ML-r²SCAN gives CdTa/a-ZrO2 (remark: a learned potential made the glass) a rigid work of separation of 0.97 J m-2.
ML-r²SCAN gives CoPb/a-HfO2 (remark: a learned potential made the glass) a rigid work of separation of 0.19 J m-2.
ML-r²SCAN gives Ir3Ag/a-HfO2, interfacial oxygen 7 nm⁻² (remark: a learned potential made the glass) a rigid work of separation of 2.28 J m-2.
ML-r²SCAN predicts that Y3Ga/a-Al2O3 (remark: a learned potential made the glass) has a rigid work of separation of 3.64 J m-2.
ML-r²SCAN gives PbGa/a-Al2O3 (remark: a learned potential made the glass) a rigid work of separation of 0.35 J m-2.
ML-r²SCAN gives Ti3Sb on amorphous ZrO2 with 4.5 O/nm² between them (remark: a learned potential made the glass) a rigid work of separation of 3.61 J m-2.
ML-r²SCAN predicts that Ge3W/a-HfO2 (remark: a learned potential made the glass) has a rigid work of separation of 0.76 J m-2.
ML-r²SCAN predicts that Sb3W on amorphous HfO2 (remark: a learned potential made the glass) has a rigid work of separation of 0.27 J m-2.
ML-r²SCAN gives GaPt/a-HfO2, interfacial oxygen 4.5 nm⁻² (remark: a learned potential made the glass) a rigid work of separation of 2.99 J m-2.
ML-r²SCAN gives crystalline Tl3WN4/a-HfO2, interfacial oxygen 7 nm⁻² (remark: a learned potential made the glass) a rigid work of separation of 2.66 J m-2.
ML-r²SCAN gives crystalline Zr3AlN4/a-Al2O3 (remark: a learned potential made the glass) a rigid work of separation of 1.90 J m-2.
ML-r²SCAN gives crystalline Mo3PtN4/a-Al2O3 (remark: a learned potential made the glass) a rigid work of separation of 1.60 J m-2.
ML-r²SCAN gives crystalline Au3ZrN4/a-Al2O3 (remark: a learned potential made the glass) a rigid work of separation of 1.40 J m-2.
ML-r²SCAN predicts that TaW/a-SiO2 (remark: a learned potential made the glass) has a rigid work of separation of 2.35 J m-2.
ML-r²SCAN gives crystalline Zr3Mo/a-Al2O3 (remark: a learned potential made the glass) a rigid work of separation of 3.84 J m-2.
ML-r²SCAN predicts that CaMo on amorphous SiO2 (remark: a learned potential made the glass) has a rigid work of separation of 2.63 J m-2.
ML-r²SCAN predicts that crystalline W3Ta/a-Al2O3, interfacial oxygen 4.5 nm⁻² (remark: a learned potential made the glass) has a rigid work of separation of 2.07 J m-2.
ML-r²SCAN gives crystalline Ti3HfN4/a-ZrO2 (remark: a learned potential made the glass) a rigid work of separation of 2.23 J m-2.
ML-r²SCAN gives W3Mo/a-HfSiO4 (remark: a learned potential made the glass) a rigid work of separation of 1.81 J m-2.
ML-r²SCAN predicts that TlCo/a-ZrO2 (remark: a learned potential made the glass) has a rigid work of separation of 0.29 J m-2.
ML-r²SCAN gives crystalline Al3Ta/a-HfO2, interfacial oxygen 7 nm⁻² (remark: a learned potential made the glass) a rigid work of separation of 2.65 J m-2.
ML-r²SCAN predicts that Sr3Au/a-Al2O3, interfacial oxygen 7 nm⁻² (remark: a learned potential made the glass) has a rigid work of separation of 2.40 J m-2.
ML-r²SCAN gives Be/a-ZrO2, interfacial oxygen 2 nm⁻² (remark: a learned potential made the glass) a rigid work of separation of 3.37 J m-2.
ML-r²SCAN gives Mo3Co on amorphous ZrO2 (remark: a learned potential made the glass) a rigid work of separation of 2.92 J m-2.